Task: estimate the ML-DFT (r2SCAN) result for Na2MoSnN [P4/mmm, no. 123].
Answer: bulk modulus 74 GPa

Q: What does ML-DFT (r2SCAN) give for ZnCd3O4 [Cmmm] (at 300 K)?
A: The isotopically pure lattice thermal conductivity is 3.7 W/(m K).

Task: estimate the ML-DFT (r2SCAN) result for Cs2RbIrO4 [I-4m2, no. 119].
Answer: hole mass 17.5 m_e

Task: estimate the ML-optB86b-vdW result for NbP2H [R3m, no. 160].
Answer: formation energy -0.46 eV per atom

Task: estimate the ML-DFT (r2SCAN) result for BaPd4Ni [Cmmm, no. 65].
Answer: formation energy -0.30 eV per atom

Task: estimate the ML-DFT (r2SCAN) result for HgZn3TeS3 [P3m1, no. 156].
Answer: electronic permittivity by r2SCAN 7.08

Q: What does ML-DFT (r2SCAN) give for Lu2Ag2Sn [P4/mbm, no. 127]?
A: The estimated band gap is 0.00 eV.

Q: What does ML-r²SCAN+rVV10 give for Y8ZnTe4Se3 [R3m]?
A: The estimated band gap is 0.00 eV.

Task: estimate the ML-r²SCAN+rVV10 result for I41md NbAs(101) on P4/nmm HfSiS(001) (remark: this method failed a lab check).
Answer: work of separation 1.10 J/m²

Q: What does ML-DFT (r2SCAN) give for a (001)-oriented surface of Y4Mn8As3S6 [P-1, no. 2]?
A: The surface energy is 0.71 J/m².

Q: What does ML-r²SCAN on a learned potential's paths give for interstitial Sn diffusion in Hf2SnO5 [Pmmn, no. 59] (ion charge: 2, path: the easiest)?
A: The migration barrier is 0.75 eV.

Task: estimate the ML-DFT (r2SCAN) result for Lu2Si4Ag4Sn3 [R3m, no. 160].
Answer: resistivity at 300 K 29.0 μΩ cm

Task: estimate the ML-DFT (r2SCAN) result for Nd2ZrMn6Al5 [Cm, no. 8].
Answer: formation energy -0.31 eV per atom

Q: What does ML-DFT (r2SCAN) give for a neutral vacant Pt site (Va_Pt) in Pd2Pt3Cu3 [C2/m, no. 12] (μ_Pt at the Pt-rich limit)?
A: The formation energy is 1.25 eV.

Task: estimate the ML-DFT (r2SCAN) result for Sc3Fe2Mo2W3N15 [P41].
Answer: mean electron effective mass 1.34 electron masses

Task: estimate the ML-r²SCAN+rVV10 result for P6322 Ni3N(0001) on C2/c Bi2Se3O10(110) (remark: this method failed a lab check).
Answer: work of separation 1.43 J/m²